Machine-learning estimates, not calculations

| formula | space group | case | method | migration barrier [eV] |
|---|---|---|---|---|
| orthorhombic YF3 | - | Ta diffusing interstitially, q=+5 | ML-estimated r²SCAN | 2.62 |
| rocksalt TiC | - | W–vacancy pair moving on the C sublattice | ML-estimated r²SCAN | 4.64 |
| 3C-SiC | - | Zn–vacancy pair moving on the Si sublattice, q=-1 | estimated HSE | 4.7 |
| diamond-cubic Si | - | Sb diffusing interstitially, q=-1 | ML-r²SCAN | 0.9 |
| tetragonal SrTiO3 | - | H diffusing interstitially, q=-1 | ML-estimated r²SCAN | 0.91 |
| HfZrO4 | Pc | Ca migration by the interstitial mechanism, ordered ferroelectric, charge +2 | ML-predicted HSE | 2.09 |
| Si3N4 | P63/m | Ge migration by the interstitial mechanism, β-phase, charge +4 | ML-predicted r²SCAN | 0.37 |
| zincblende BAs | - | H diffusing interstitially, q=-1 | ML-estimated r²SCAN | 1.08 |
| rocksalt TiN | - | W–vacancy pair moving on the N sublattice | ML-estimated r²SCAN | 3.67 |
| rutile SnO2 | - | Fe diffusing interstitially, q=+2 | ML-predicted r²SCAN | 0.55 |
| zincblende GaSb | - | P diffusing interstitially, q=-1 | ML-predicted r²SCAN | 0.7 |
| zincblende ZnSe | - | Hf–vacancy pair moving on the Zn sublattice, q=0 | ML-predicted r²SCAN | 1.61 |
| polar orthorhombic HfO2 | - | Te–vacancy pair moving on the O sublattice, q=+2 | surrogate r²SCAN | 2.46 |
| rocksalt MgO | - | Ni–vacancy pair moving on the Mg sublattice, q=-1 | ML-r²SCAN | 1.97 |
| bulk 2H-WS2 | - | P diffusing interstitially, q=0 | estimated HSE | 0.94 |
| rutile TiO2 | - | Y–vacancy pair moving on the Ti sublattice, q=-5 | ML-predicted r²SCAN | 2 |
| zincblende CdTe | - | N diffusing interstitially, q=-1 | ML-predicted r²SCAN | 0.91 |
| ZnTe | F-43m | vanadium migration by the interstitial mechanism, zinc-blende, charge +1 | ML-estimated HSE | 0.93 |
| rhombohedral LaAlO3 | - | S diffusing interstitially, q=0 | estimated HSE | 1.22 |
| fluorite-type CaF2 | - | Ge diffusing interstitially, q=+2 | ML-predicted r²SCAN | 1.79 |
| zincblende AlAs | - | Ba–vacancy pair moving on the Al sublattice, q=-4 | ML-estimated r²SCAN | 2.36 |
| rutile GeO2 | - | Ar diffusing interstitially, q=+2 | ML-r²SCAN | 0.91 |
| Y2O3 | Ia-3 | As migration by the interstitial mechanism, bixbyite, charge +1 | ML-estimated r²SCAN | 1.07 |
| zincblende BN | - | Co diffusing interstitially, q=+1 | surrogate r²SCAN | 1.32 |